formula & space group & system & theory & remark & result \\
\hline
MgGeO$_{3}$ (magnesium metagermanate) & No. 63 & F-on-O substitution (FO), in the growth that favours it most & ML-r²SCAN with HSE06 band edges & further charges may be stable & formation energy ΔE$_{f}$ with the Fermi level at the center of the bandgap 0.1 eV \\
Ca$_{2}$MgTiPbO$_{8}$ & No. 72 & - & ML-r²SCAN, without spin-orbit coupling, over all directions & - & CBM effective mass 0.9 m₀ \\
AcOF (actinium oxyfluoride) & No. 129 & (114) surface, from the bulk band edges & ML-r²SCAN & - & E$_{vac}$ − E$_{VBM}$ 5.4 eV \\
intermetallic ScMg$_{2}$Bi & No. 123 & - & ML-GGA-PBEsol & - & enthalpy of formation -0.3 eV/atom \\
β-Al$_{0.25}$In$_{0.5}$Ga$_{1.25}$O$_{3}$/β-Al$_{1.5}$In$_{0.25}$Ga$_{0.25}$O$_{3}$ on a (001) β-Ga$_{2}$O$_{3}$ substrate & - & - & an ML model of a dielectric-dependent hybrid + SOC & this method failed a lab check & band offset CBM(second layer) − CBM(first layer) 1.1 eV \\
Zr31RuO64 & P-42m & (201) surface & ML-r²SCAN & - & surface formation energy 1.4 J/m2 \\
a-Si$_{0.8}$Ta$_{0.2}$O$_{2.1}$ on top of InAs & - & - & ML-r²SCAN with hybrid band edges & a learned potential made the glass; this method failed a lab check & band offset CBM(insulator) − CBM(semiconductor) 4.1 eV \\
amorphous SiO2/HfO2 with an oxide layer of 75% Th and 25% Bi & - & - & ML-r²SCAN & a learned potential made the glass; this method failed a lab check; the HfO2 is largely crystalline & threshold voltage shift -0.51 V \\
In0.5625Al0.1875Ga0.25As0.8125P0.1875/In0.9375Al0.0625As on InP(001) & - & - & ML-HSE06 + SOC & this method failed a lab check & band offset VBM(first layer) − VBM(second layer) -0.3 eV \\
interface between a-ErO0.91N0.39 and single-layer WSe2 & - & - & ML-r²SCAN with hybrid band edges & a learned potential made the glass; this method failed a lab check; 4f levels left out & band offset CBM(insulator) − CBM(semiconductor) 2.1 eV \\
Hf (hafnium) & No. 194 & dilute Zr impurity & ML-r²SCAN & - & solution energy E$_{sol}$ (elemental solute reference) 0.1 eV \\
PrSmAl$_{2}$O$_{6}$ (praseodymium samarium aluminum oxide) & No. 155 & - & ML-r²SCAN & - & electronic contribution to the dielectric constant 4.2 \\
Ca$_{6}$NbGaSnS$_{6}$O$_{4}$ & No. 139 & - & ML-HSE & - & estimated band gap 0.1 eV \\
C6H6ONBr & P21 & - & ML-r²SCAN+rVV10 & - & enthalpy of formation -0.2 eV/atom \\
Mg3Cu5Si4O16 & P2 & (010) surface & ML-r²SCAN & - & surface formation energy 1.1 J/m2 \\
amorphous 81HfO$_{2}$·16ZrO$_{2}$·3SnO$_{2}$ & - & - & ML-r²SCAN+rVV10 & a learned potential made the glass & formation energy per atom -3.7 eV/atom \\